Estimates, from a fitted model

Table. ML-estimated highest phonon frequency [cm⁻¹].
Fe1.9NiCo0.1O4, 676
AgTe2, 160
Cr2GeH4O10, 2136
La2Se2.76S0.24O12, 998
Ta3BrCl6, 414
trigonal YbGe2Ir2 (P-3m1), 283
Ba5Pr8Mn4O21, 644
LiLa2(CN2)2F3, 1854
Li2V2Ga2SeO12, 1035
CaNi(CO3)2, 1465
Rb2GeCl6, 343
HGa2, 1243
Rb0.06Cs0.94Fe2Se3, 303
AlPtW, 357
In3Sn2I9, 164
Co2ScNbHg6, 242